| formula | symmetry | case | method | remark | VBM depth below vacuum [eV] |
|---|---|---|---|---|---|
| orthorhombic francium samarium silver telluride FrSm$_{2}$AgTe$_{4}$ | Cmcm, no. 63 | (1 3 0) surface | ML-DFT (r2SCAN) | 4f levels left out | 4.57 |
| orthorhombic Ta$_{2}$B$_{3}$SbO$_{12}$ | Pmna, no. 53 | (0 1 0) surface | ML-DFT (r2SCAN) | - | 8.06 |
| Rb2HgCl4 | Pnma | (110) surface | ML-r2SCAN+rVV10 | - | 6.71 |
| triclinic Ba$_{4}$P$_{6}$O$_{19}$ | P-1, no. 2 | (0 1 -1) surface | ML-DFT (r2SCAN) | - | 6.65 |
| triclinic Cs$_{4}$CuTc$_{4}$AuF$_{30}$ | P1, no. 1 | (0 0 1) surface | ML-r2SCAN+rVV10 | - | 7.20 |
| tetragonal lithium aluminum hafnium selenide LiAlHfSe$_{4}$ | P4$_{1}$22, no. 91 | (1 1 0) surface | ML-DFT (r2SCAN) | - | 5.92 |
| tetragonal CsClO$_{4}$ (cesium perchlorate) | I-4, no. 82 | (0 0 1) surface | ML-DFT (r2SCAN) | - | 7.43 |
| orthorhombic scandium platinum oxide Sc$_{4}$PtO$_{8}$ | Cmmm, no. 65 | (0 1 0) surface | ML-r2SCAN+U+rVV10 | - | 6.17 |